These calculated values have been blurred a little, so none is exact.

Here the complex binding energy (positive if bound) for neutral pair from neutral constituents for N at the O position complexed with N at the O position (N_{O}–N_{O}) in theta-aluminum(III) oxide (C2/m) is given by approximate HSE06 as 2.2 eV.
Result for interstitial O complexed with Sn at the Ga position (O_{i}–Sn_{Ga}) in β-gallium sesquioxide (C2/m), approximate HSE06 level, complex binding energy (positive if bound) for neutral pair from neutral constituents: 0.9 eV.
Evaluating the complex binding energy (positive if bound) for neutral pair from neutral constituents for S on P's site next to Sn on In's site in zinc-blende InP (F-43m) with approximate HSE06 gives -0.16 eV.
Density functional theory with approximate HSE06 puts the complex binding energy (positive if bound) for neutral pair from neutral constituents for an interstitial N atom complexed with a substitutional C impurity (N_{i}–C_{Si}) in elemental silicon at 0.8 eV.
